Estimated by a model fitted to DFT

Formula	Functional	Remark	W_sep [J m⁻²]
I4/mcm Ni2B(101) on Pn-3m SiC2N4(110)	ML-r2SCAN+rVV10	this method failed a lab check: work of separation	0.62
P63/mmc Ti3AlC2(0001) on Pnma YAlO3(110)	ML-r2SCAN+rVV10	this method failed a lab check: work of separation	2.47
P-3m1 MgCl2(0001) on Fm-3m GeTe(111)	ML-r2SCAN+rVV10	-	0.16
O-terminated PtCoO2(0001)/Sr(111) interface	ML-r2SCAN+rVV10	this method has passed no lab check, and failed one on pairs that react	4.58
C2/m TaAs2(10-1) grown on P63mc CdSe(10-10)	ML-r2SCAN+rVV10	this method failed a lab check: work of separation	0.62
Fd-3m PrMg2(110) grown on P-3m1 CaO2H2(0001)	ML-r2SCAN+rVV10	this method failed a lab check: work of separation	0.7
Fm-3m TiC(100) grown on P63/mmc Zr(10-11)	ML-r2SCAN+rVV10	-	3.75
Cmcm BaPd(010) on Pnnm RuSb2(110)	ML-r2SCAN+rVV10	this method failed a lab check: work of separation	1.53
P4/mmm FeNi(100) grown on P4/nmm SnO(001)	ML-r2SCAN+rVV10	this method failed a lab check: work of separation	1.52
Pm-3n Nb3Sn(100) grown on Fd-3m LaPt2(100)	ML-r2SCAN+rVV10	-	3.78
I4/mcm TlInTe2(110) grown on P-3m1 MgBe2N2(10-11)	ML-r2SCAN+rVV10	-	0.36
Pm-3m HfRu(100) grown on P63/mmc La(0001)	ML-r2SCAN+rVV10	-	4.22